Machine-learning estimates, not calculations

Q: What does ML-HSE06 give for a Ge_Al substitution paired with a vacancy on the aluminum site in rhombohedral LaAlO3 in R-3c?
A: The defect-pair binding energy for Ge_Al(+1) + v_Al(+1) → Ge_Al–v_Al(+2) is 0.12 eV.

Task: estimate the ML-r2SCAN result for the C_Si-V_Si pair with charge -1 in silicon.
Answer: migration barrier 2.67 eV

Task: estimate the ML-estimated r2SCAN result for Co migration by the interstitial mechanism in ZnS in F-43m (zinc-blende, charge +1).
Answer: migration energy 0.62 eV

Q: What does estimated HSE06 give for the Ti_B-C_i pair in hexagonal BN (remark: shallow levels aren't counted)?
A: The transition level for +2/+1 relative to the VBM is 0.51 eV.

Task: estimate the ML-estimated r2SCAN result for Zr in interstitial configuration [+2] in 4H-SiC.
Answer: migration energy 2.25 eV

Task: estimate the ML-estimated HSE06 result for the Li_Hf-Cr_i pair in ferroelectric orthorhombic HfO2.
Answer: binding energy (positive if they attract) (Fermi level at the conduction band's bottom) -0.59 eV

Task: estimate the ML-predicted HSE06 result for Zr occupying one Ge site adjacent to Ti on the Ge sublattice in rutile GeO2 in P42/mnm.
Answer: binding energy evaluated at mid-gap 0.09 eV

Task: estimate the ML-r2SCAN result for the interstitial Ru atom in charge state +4 in zinc-blende BAs.
Answer: rate-limiting migration barrier 2.86 eV

Q: What does estimated r2SCAN give for Fe migration by the vacancy mechanism in TiO2 in I41/amd (anatase, on Ti's site, paired with a vacancy of Ti, charge -4)?
A: The energy barrier for diffusion (excluding formation) is 2.15 eV.

Task: estimate the surrogate HSE06 result for the Al_In-O_P complex in cubic InP in F-43m (remark: shallow levels aren't counted).
Answer: transition level above valence band (0/-1) 1.3 eV

Task: estimate the ML-HSE06 result for one Ge atom in place of a host In atom directly beside substitutional S on the O site in bixbyite In2O3 in Ia-3.
Answer: binding energy, neutral complex from neutral partners 0.36 eV

Task: estimate the ML-predicted HSE06 result for a beryllium atom occupying a molybdenum site next to tantalum at a molybdenum site in bulk 2H-MoS2.
Answer: energy lowering upon pairing, Be_Mo(-2) + Ta_Mo(-1) → Be_Mo–Ta_Mo(-3) -0.85 eV

Q: What does ML-predicted HSE06 give for the 1NN complex of a vacant O site with a single H interstitial in α-quartz SiO2?
A: The stabilization energy of the pair in v_O(0) + H_i(0) → v_O–H_i(0) is 1.08 eV.

Task: estimate the estimated HSE06 result for a complex of the Ca-on-Al substitution and the In-on-Al substitution at nearest-neighbour separation in wurtzite AlN.
Answer: Fermi-level-dependent binding energy at the conduction band's bottom -0.1 eV

Q: What does ML-estimated HSE06 give for a complex of scandium on the hafnium site and a manganese interstitial in HfZrO4 in Pc (an ordered alloy) (remark: shallow levels aren't counted)?
A: The transition level above valence band (+3/+2) is 1.79 eV.

Q: What does ML-estimated HSE06 give for the nearest-neighbour configuration of Sr occupying one Zn site and a vacancy on the Se sublattice in cubic ZnSe?
A: The Fermi-level-dependent binding energy at the conduction band's bottom is 0.86 eV.